| Formula | Theory | Remark | Separation work [J m-2] |
|---|---|---|---|
| film of 3C-Ag(100) on B32 LiGa(110) | ML-r2SCAN+rVV10 | this method failed a lab check | 1.7 |